formula & symmetry & system & theory & remark & result \\
\hline
Sr5Hg3Te8 & R-3m & at 300 K & ML-r²SCAN+rVV10 & - & specific-heat-weighted anharmonic phonon linewidth in percent of frequency 4.93 \\
amorphous Si48Ti18Na17B17 oxide & - & - & ML-r²SCAN+rVV10 & a learned potential made the glass & cation coordination number (mean) 4.25 \\